Surrogate-model predictions

Q: What does estimated HSE06 hybrid DFT give for interstitial vanadium next to interstitial Li in m-hafnium oxide?
A: The Eb for Li_{i}[+] + vanadium_{i}[3+] -> (Li_{i}–vanadium_{i})[4+] (positive means attraction) is -0.41 eV.